Estimates for ideal, clean interfaces

ML-r²SCAN+rVV10 run on Pm-3m TaIr3(111) covered by Pm-3n V3Si(100) finished: interface separation energy = 5.26 J/m2
ML-r²SCAN+rVV10 run on Pnma InSbS3(001) covered by Pbam Ru5Si3(100) (remark: this method failed a lab check: work of separation) finished: interface separation energy = 2.9 J/m2
ML-r²SCAN+rVV10 run on P42/mnm MoO2(101) on P4/nmm LaCuOSe(100) (remark: this method failed a lab check: work of separation) finished: interface separation energy = 1.45 J/m2
ML-r²SCAN+rVV10 run on Fm-3m Co2MnSi(211) on I41/amd Sn(100) finished: interface separation energy = 2.29 J/m2